Rough figures, taken from calculations and perturbed at random.

Using approximate r2SCAN+rVV10, we find that the ideal work of separation for a film of Mg (0001) on CoSi (001) (FeSi type) is about 2.15 J m⁻².
Using approximate r2SCAN+rVV10, we find that the ideal work of separation for InGaP₂ (100) [zincblende (110)] on a Ba₂In₂O₅ (100) substrate is about 2.2 J m⁻².
This section concerns Y₂BiO₂ (001) on an AgCoO₂ (101̄2) substrate (remark: this method failed a lab check: work of separation), whose ideal work of separation in approximate r2SCAN+rVV10 is about 3.32 J m⁻².
Approximate r2SCAN+rVV10 puts the ideal work of separation for Pnma TiB(101) on I4/mcm Cr5B3(112) at 5.67 J m⁻².
